## La₆H₂₁C₆NO₂ (P1̄)
ML-r2SCAN+rVV10 shifted to the HSE06 gap results
νd: 24

## GaAl2Sb3 (Cc), Mg on Ga's site, in the growth that favours it most
ML-r2SCAN+rVV10 with HSE06 band edges results
remark: further charges may be stable
ΔEf(q = 0) with the Fermi energy at the VBM: 1.0 eV

## Tm₃Ir₂Si₃ (Cmcm)
ML-r2SCAN results
ħω of the lowest plasmon: 18 eV

## Y2InBi3 (P-3m1)
ML-r2SCAN results
cohesive energy (E_coh): 3.6 eV/atom